ML estimates (not first-principles results):

Rb<sub>3</sub>BeH<sub>5</sub> (space group I4/mcm); ML-r2SCAN shifted to the HSE06 gap; Abbe number (ν<sub>d</sub>): 26.6
RbNaAg<sub>2</sub>Se<sub>2</sub> (space group P-3m1); ML-r2SCAN+rVV10 shifted to the HSE06 gap; Abbe number (ν<sub>d</sub>): 8.3
BaLa<sub>2</sub>NiO<sub>5</sub> (space group P4/mbm); ML-r2SCAN shifted to the HSE06 gap; Abbe number (ν<sub>d</sub>): 33.0
Ni2P2O7 (space group P21/c); ML-r2SCAN+U shifted to the HSE06 gap; Abbe number (ν<sub>d</sub>): 59.3
LuNbO<sub>4</sub> (space group I4<sub>1</sub>/a); ML-r2SCAN shifted to the HSE06 gap; Abbe number (ν<sub>d</sub>): 36.7
Na<sub>4</sub>TiIn<sub>2</sub>Br<sub>6</sub>Cl<sub>4</sub> (space group P-1); ML-r2SCAN+rVV10 shifted to the HSE06 gap; Abbe number (ν<sub>d</sub>): 8.0
C6H6Br3Rh (space group P21/m); ML-r2SCAN+rVV10 shifted to the HSE06 gap; Abbe number (ν<sub>d</sub>): 14.6
C12H10Li2F4O10 (space group P21/m); ML-r2SCAN+rVV10 shifted to the HSE06 gap; Abbe number (ν<sub>d</sub>): 50.3